Estimates for ideal, clean interfaces

We ran ML-estimated r2SCAN+rVV10 on K(110) on B-ended ReB2(0001) (rhenium diboride structure) (remark: this method has passed no lab check, and failed one on pairs that react) and found that its interface separation energy is 1.32 J m⁻².

When cubic ScNiSb (110) covered by cubic TiRu (110) is calculated with ML-estimated r2SCAN+rVV10 (remark: this method failed a lab check: work of separation), the work of separation per unit area is 3.8 J m⁻².

We ran ML-estimated r2SCAN+rVV10 on WC-type MoP (10-11) covered by hexagonal PtSn (10-11) and found that its work of separation per unit area is 2.72 J m⁻².

When a K (110) coating on WSi-terminated W5Si3 (110) (W5Si3 type) is calculated with ML-estimated r2SCAN+rVV10 (remark: this method has passed no lab check, and failed one on pairs that react), the interface separation energy is 1.08 J m⁻².

We ran ML-estimated r2SCAN+rVV10 on bcc Na (111) covered by cubic Fe (110) and found that its work of separation per unit area is 1.58 J m⁻².

We ran ML-estimated r2SCAN+rVV10 on rhombohedral CsGeI3 (11-20) covered by cubic Sc3InN (100) (remark: this method failed a lab check: work of separation) and found that its work of separation per unit area is 1.56 J m⁻².

When Pnma Cd2GeAs4(100) on Pmn21 Cu2CdSiS4(010) is calculated with ML-estimated r2SCAN+rVV10, the work of separation per unit area is 0.62 J m⁻².

When anti-ThCr2Si2-type La2BiO2 (101) covered by cubic Sr3SnO (110) is calculated with ML-estimated r2SCAN+rVV10, the work of separation per unit area is 1.27 J m⁻².

We ran ML-estimated r2SCAN+rVV10 on orthorhombic Cu2GeTe3 (010) covered by tetragonal Mo5Si3 (110) and found that its work of separation per unit area is 2.3 J m⁻².

We ran ML-estimated r2SCAN+rVV10 on L-Mg2NF (101) covered by tetragonal ZnGa2S4 (100) and found that its work of separation per unit area is 0.45 J m⁻².

When anti-ThCr2Si2-type Gd2BiO2 (101) covered by orthorhombic NiGe (001) is calculated with ML-estimated r2SCAN+rVV10, the work of separation per unit area is 1.09 J m⁻².

When cubic TaN (100) covered by bcc W (111) is calculated with ML-estimated r2SCAN+rVV10, the work of separation per unit area is 4.07 J m⁻².